This document contains no calculations or measurements, only machine-learned estimates of what each named method would give. Some random noise has been added.

The ML-HSE06 functional places the pair binding energy for the Cl interstitial with B at an interstitial site as its nearest neighbour in silicon (remark: all defects neutral) at about 1.1 eV.
What does ML-r2SCAN give for the relaxed work of separation (cost per unit area of detaching the film, with the impurity on the more favourable face) of a film of NiAl(110) on BeAl2O4(100) (olivine structure) with Cr at a coverage of 0.62 ML at the interface (remark: not checked against measurements)? 1.8 J/m2.
Note on the W(110)-on-V2C(111) (ζ-Fe2N structure) interface carrying H at 3/4 monolayer coverage (remark: this method has passed no lab check, and failed one on pairs that react): relaxed separation energy per unit area with ML-r2SCAN+rVV10 is 3.2 J/m².
The ML-HSE06 data give the defect binding energy (pair and separate parts all uncharged, positive means bound) for ZrO2 containing Ge on the Zr sublattice and Ba occupying one Zr site as nearest neighbours as about 0.2 eV.
Question: For the B_i defect at the Ca5Ge3 (relaxed from COD 1525750)/SiGe(001) interface (remark: an idealized interface), what is the bulk-to-interface segregation energy in ML-r2SCAN? Answer: about -3.3 eV.
Checked the ML-r2SCAN best-site segregation energy (interface minus semiconductor interior) for a substitutional Sn atom at the junction of Nb and SiGe(110) (remark: an idealized interface) and got about -0.61 eV.
The ML-r2SCAN relaxed film-substrate work of separation for a layer of Sr(001) on a substrate of CrB-type YSi(010) with C at a coverage of 1.19 ML sandwiched between them (remark: not checked against measurements) is 1.2 J/m2.
According to ML-r2SCAN, the work of adhesion (energy per area to part the interface into relaxed surfaces, leaving the impurity where the energy is lower) for an interface holding 5.2e14 B atoms per square centimetre between NiAl(110) and olivine-type BeAl2O4(100) (remark: not checked against measurements) equals about 1.3 J/m².
The ML-r2SCAN+rVV10 value of the relaxed work of separation (cost per unit area of detaching the film, with the impurity on the more favourable face) for a layer of Cu(111) on a substrate of B-ended MgB2(10-14) (aluminium diboride structure) with O at a coverage of 0.56 ML sandwiched between them (remark: this method has passed no lab check, and failed one on pairs that react) is 0.7 J/m2.
